These calculated values have been blurred a little, so none is exact.

The value we adopt for the approximate r2SCAN lowest energy found relative to the nearest-neighbour configuration for defects 2.52 Å apart in charge state +1 of Al(C)–O(C) in cubic C (carbon) (Fd-3m, No. 227) is about 3.4 eV.
When F on O's site next to Nb on Hf's site in monoclinic HfO2 (P21/c) is treated with approximate r2SCAN, the lowest energy found relative to the nearest-neighbour configuration for defects 4.28 Å apart in charge state +2 is about -0.48 eV.
For reference, the approximate r2SCAN lowest energy found relative to the nearest-neighbour configuration for defects 3.89 Å apart in charge state +1 for C(N)–V(O) in sinoite (disilicon dinitride oxide) is 1.6 eV.
The approximate r2SCAN number for the lowest energy found relative to the nearest-neighbour configuration for defects 3.64 Å apart in charge state 0 of S on N's site next to Zn on Al's site in wurtzite AlN (P63mc) is about 0.41 eV.
Based on approximate r2SCAN, the lowest energy found relative to the nearest-neighbour configuration for defects 3.93 Å apart in charge state +2 for As on Ge's site next to F on O's site in rutile GeO2 (P42/mnm) is estimated at about -0.38 eV.
Next is Al(Mg)–Na(Mg) in MgO (magnesium oxide), where approximate r2SCAN puts the lowest energy found relative to the nearest-neighbour configuration for defects 4.21 Å apart in charge state 0 at -0.09 eV.
Result for Si(Al)–V(O) in alpha-alumina (remark: Si_Al–v_O can rearrange into a lower defect), approximate r2SCAN level, lowest energy found relative to the nearest-neighbour configuration for defects 4.16 Å apart in charge state +3: about -0.09 eV.
If you need the lowest energy found relative to the nearest-neighbour configuration for defects 3.84 Å apart in charge state -2 for C on O's site next to Sn on Hf's site in monoclinic HfO2 (P21/c), approximate r2SCAN gives about 0.93 eV.
With exchange and correlation described by approximate r2SCAN, the lowest energy found relative to the nearest-neighbour configuration for defects 3.89 Å apart in charge state 0 for C(Si)–Ti(Si) in beta-silicon nitride is 0.40 eV.
Estimated lowest energy found relative to the nearest-neighbour configuration for defects 4.5 Å apart in charge state -1 for Mg(Ga)–Sc(Ga) in GaN (gallium nitride) (approximate r2SCAN): about 0.01 eV.
The value we adopt for the approximate r2SCAN lowest energy found relative to the nearest-neighbour configuration for defects 3.57 Å apart in charge state -1 of Ca on Hf's site next to F on O's site in monoclinic HfO2 (P21/c) is 0.68 eV.
This section concerns Ti(Zr)–V(O) in monoclinic zirconia (P2_1/c, No. 14), whose lowest energy found relative to the nearest-neighbour configuration for defects 3.75 Å apart in charge state +2 in approximate r2SCAN is 0.41 eV.
Based on approximate r2SCAN, the lowest energy found relative to the nearest-neighbour configuration for defects 3.85 Å apart in charge state 0 for Ga(Zn)–N(O) in monoclinic InGaZnO4 (IGZO) (P2/m, No. 10, alloy with ordered site occupancy) is estimated at about 0.5 eV.
Within the approximate r2SCAN approximation, the lowest energy found relative to the nearest-neighbour configuration for defects 3.53 Å apart in charge state -1 for F(O)–Mg(Si) in quartz (silica) (P3_221, No. 154) takes the value 1.91 eV.
